Machine-learning estimates, not calculations

1. P6/mmm YSi<sub>2</sub>(10-11)/Im-3m Li(110) stack: ML-r2SCAN+rVV10 work of separation 1.5 J/m²
2. Fm-3m Co<sub>2</sub>MnSi(110)/I4/m Zr<sub>5</sub>Te<sub>4</sub>(100) stack: ML-r2SCAN+rVV10 work of separation 1.6 J/m²
3. Pmmn Ag<sub>3</sub>Sn(001)/P6<sub>3</sub>/mmc Ru<sub>2</sub>B<sub>3</sub>(10-12) stack: ML-r2SCAN+rVV10 work of separation 2.7 J/m²
4. Pnma ThSe<sub>2</sub>(100)/Pa-3 RuTe<sub>2</sub>(100) stack: ML-r2SCAN+rVV10 work of separation 0.6 J/m²
5. Pm-3m ScPt<sub>3</sub>(111)/Fm-3m CdO(100) stack: ML-r2SCAN+rVV10 (remark: this method failed a lab check: work of separation) work of separation 1.9 J/m²
6. R-3m PtTe(0001)/P6<sub>3</sub>/m Nb<sub>3</sub>S<sub>4</sub>(10-10) stack: ML-r2SCAN+rVV10 work of separation 1.2 J/m²
7. P6<sub>3</sub>/mmc Nb<sub>2</sub>GaC(0001)/Pm-3m CuAu<sub>3</sub>(111) stack: ML-r2SCAN+rVV10 work of separation 3.8 J/m²
8. interface between La(001) and Zr-ended orthorhombic perovskite-type SrZrO<sub>3</sub>(010): ML-r2SCAN+rVV10 (remark: this method failed a lab check: a work of adhesion's change between two substrates) work of separation 1.7 J/m²
9. Amm2 KNbO<sub>3</sub>(100)/R-3m La<sub>2</sub>GeI<sub>2</sub>(0001) stack: ML-r2SCAN+rVV10 work of separation 0.3 J/m²
10. Pm-3m VTc(110) on P-3m1 Zr5Te6(10-11): ML-r2SCAN+rVV10 work of separation 2.1 J/m²
11. Fd-3m ScNi2(110) on Fm-3m CaF2(110): ML-r2SCAN+rVV10 (remark: this method failed a lab check: work of separation) work of separation 1.5 J/m²
12. R-3m Bi3Se4(0001) on I4/mcm CuAl2(101): ML-r2SCAN+rVV10 work of separation 1 J/m²
13. Pm-3m FeRh(110)/Fm-3m Be<sub>2</sub>C(111) stack: ML-r2SCAN+rVV10 (remark: this method failed a lab check: work of separation) work of separation 2.1 J/m²
14. R-3m B<sub>6</sub>O(01-12)/Fm-3m SrO(100) stack: ML-r2SCAN+rVV10 work of separation 1.7 J/m²
15. Pnma Cr<sub>3</sub>C(010)/Cmce Ga(001) stack: ML-r2SCAN+rVV10 work of separation 3.9 J/m²
16. I41/amd Mo2N(100) on Cmce Ga(100): ML-r2SCAN+rVV10 work of separation 2.5 J/m²
17. P-3m1 La<sub>2</sub>O<sub>3</sub>(01-11)/Fm-3m SrF<sub>2</sub>(111) stack: ML-r2SCAN+rVV10 work of separation 0.9 J/m²
18. P6<sub>2</sub>22 NbSi<sub>2</sub>(10-10)/P-62m Pd<sub>2</sub>Si(10-10) stack: ML-r2SCAN+rVV10 work of separation 3.4 J/m²
19. F-43m CdTe(111)A/P4/nmm LaCuOS(101) stack: ML-r2SCAN+rVV10 work of separation 0.7 J/m²
20. P6<sub>3</sub>/mmc Sr(10-10)/Pnma NiSi(001) stack: ML-r2SCAN+rVV10 work of separation 2.1 J/m²
21. Pm-3m VIr3(100) on P213 CoSi(100): ML-r2SCAN+rVV10 work of separation 5 J/m²
22. R3c LiTaO<sub>3</sub>(11-20)/Pnnm CaCl<sub>2</sub>(100) stack: ML-r2SCAN+rVV10 work of separation 1 J/m²
23. P6<sub>3</sub>mc GaN(11-20)/Pa-3 FeS<sub>2</sub>(100) stack: ML-r2SCAN+rVV10 work of separation 2.3 J/m²
24. C2/m NbTe<sub>2</sub>(10-1)/Fm-3m YB<sub>12</sub>(110) stack: ML-r2SCAN+rVV10 work of separation 1.2 J/m²